Rough figures, taken from calculations and perturbed at random

Task: estimate the approximate HSE06 result for a carbon atom occupying an oxygen site in HfO2 (Pca21).
Answer: transition level above valence band (+2/+1) 3 eV

Task: estimate the approximate HSE06 result for a carbon atom occupying an aluminum site paired with a magnesium atom occupying an aluminum site in α-Al2O3 (R-3c) (remark: C_Al–Mg_Al(-5) has rearranged away from the named sites; the host may rearrange around C_Al–Mg_Al(-5); some electrons of C_Al–Mg_Al(-5) may be the host's own; C_Al–Mg_Al(-5) may not be converged; the host may rearrange around C_Al(-3)).
Answer: binding energy of the complex formed via C_Al(-3) + Mg_Al(-1) + e⁻ → C_Al–Mg_Al(-5) -0.74 eV

Task: estimate the approximate HSE06 result for C on O's site next to Si on Zr's site in monoclinic ZrO2 (P21/c).
Answer: ε(+2/-2) measured down from the conduction band edge 1.92 eV

Task: estimate the approximate HSE06 result for F on N's site next to O on N's site in wurtzite GaN (P63mc).
Answer: CBM-referenced depth of ε(+3/+1) 1.37 eV